Estimates, from a fitted model

Columns: ML-estimated mean atomic volume [Å³ per atom]; ML-estimated ΔH_f [eV/at.]; ML-estimated incompressibility [GPa]
As2WS7 | 24, -0.27, 15
SnYBa2O6 | 15.1, -3.07, 150
Ge0.79Fe0.21Te | 25, -0.17, 42
LiGa0.25In0.75Te2 | 31, -0.70, 29
Ho0.8Tb0.2As | 24, -1.63, 90
ZnGaF6 | 11.9, -2.73, 28
CrH5C6N2ClF4 | 12.4, -0.68, 12
Nb3N2O10 | 13.6, -1.78, 57